Machine-learning estimates, not calculations

compound, theory, remark, result
ScPdSb(100) with a WC(10-10) overlayer, ML-r2SCAN+rVV10, this method failed a lab check: work of separation, work of separation per unit area 2.53 J/m^2
Ag2BaGeS4(001) with a V3Ge(110) overlayer, ML-r2SCAN+rVV10, this method failed a lab check: work of separation, work of separation per unit area 2.93 J/m^2
WC(10-11) with a Ta2Te3(20-1) overlayer, ML-r2SCAN+rVV10, -, work of separation per unit area 1.34 J/m^2
YTaO4(010) with a Mg(0001) overlayer, ML-r2SCAN+rVV10, this method failed a lab check: work of separation, work of separation per unit area 0.63 J/m^2
SrCaGe(001) with a MoP(10-11) overlayer, ML-r2SCAN+rVV10, this method failed a lab check: work of separation, work of separation per unit area 1.82 J/m^2
Cu3Ge(100) with a CrB4(001) overlayer, ML-r2SCAN+rVV10, -, work of separation per unit area 3.54 J/m^2
LuNbO4(010) with a LaCu2(0001) overlayer, ML-r2SCAN+rVV10, this method failed a lab check: work of separation, work of separation per unit area 1.2 J/m^2
LaMg(100) with a Zr3Te(100) overlayer, ML-r2SCAN+rVV10, -, work of separation per unit area 2.25 J/m^2
TaP(001) with an Ir2Si(001) overlayer, ML-r2SCAN+rVV10, -, work of separation per unit area 5.03 J/m^2
P6/mmm YbSi2(10-11) on Pnma HfSi(210), ML-r2SCAN+rVV10, -, work of separation per unit area 1.81 J/m^2
V3Si(100) with a Nb2Se3(10-1) overlayer, ML-r2SCAN+rVV10, -, work of separation per unit area 2.01 J/m^2
ZnSiO3(100) with a Tl(0001) overlayer, ML-r2SCAN+rVV10, this method failed a lab check: work of separation, work of separation per unit area 0.95 J/m^2
SrZnO2(100) with a MoSe2(0001) overlayer, ML-r2SCAN+rVV10, -, work of separation per unit area 0.37 J/m^2
TiAl(101) on Li2CO3(001) (zabuyelite structure), ML-r2SCAN+rVV10, this method failed a lab check: a work of adhesion's change between two substrates, interface separation energy 0.67 J/m^2
ZrTe(10-10) with a HfGe2(010) overlayer, ML-r2SCAN+rVV10, -, work of separation per unit area 1.5 J/m^2
NbIr(101) with an IrSi(101) overlayer, ML-r2SCAN+rVV10, -, work of separation per unit area 4.07 J/m^2
Mo5Si3(100) with a hexagonal Co(10-10) overlayer, ML-r2SCAN+rVV10, -, work of separation per unit area 4.22 J/m^2
Cr2O3(0001) with a TbZn(111) overlayer, ML-r2SCAN+rVV10, this method failed a lab check: work of separation, work of separation per unit area 3.78 J/m^2
AlAs(100) with a NbRh3(100) overlayer, ML-r2SCAN+rVV10, this method failed a lab check: work of separation, work of separation per unit area 3.56 J/m^2
SrO(100) with a CoS2(100) overlayer, ML-r2SCAN+rVV10, this method failed a lab check: work of separation, work of separation per unit area 0.73 J/m^2
CsBr(100) with an AlO2H(100) overlayer, ML-r2SCAN+rVV10, -, work of separation per unit area 0.37 J/m^2
BaHI(001) with a Dy(10-11) overlayer, ML-r2SCAN+rVV10, this method failed a lab check: work of separation, work of separation per unit area 0.53 J/m^2
ThRh3(111) with a Pm(0001) overlayer, ML-r2SCAN+rVV10, -, work of separation per unit area 3.31 J/m^2
P63/mmc TiSe(10-10) on Fm-3m Co2FeAl(111), ML-r2SCAN+rVV10, -, work of separation per unit area 2.85 J/m^2